Machine-learning estimates, not calculations

compound & space group & system & functional & remark & result \\
\hline
Si & - & Vac_Si–Pd_Si complex & ML-estimated HSE06 & - & binding energy of the complex (energy cost of separating the pair) for (Pd_Si–Vac_Si)[2-] formed from Pd_Si[-] + Vac_Si[-] 3.11 eV \\
rhombohedral LaAlO3 & R-3c, No. 167 & Ca_i migration, 2+ charge state & ML-estimated r2SCAN & - & migration barrier 1.51 eV \\
InGaZnO4 & P2/m, No. 10 & S_O–Mg_In complex, atomically ordered alloy & ML-HSE06 & shallow levels aren't counted & (3+/4+) defect level above the top of the valence band 0.14 eV \\
4H-SiC & - & Vac_Si–Sn_Si complex & ML-predicted HSE06 & shallow levels aren't counted & (0/+) defect level above the top of the valence band 0.04 eV \\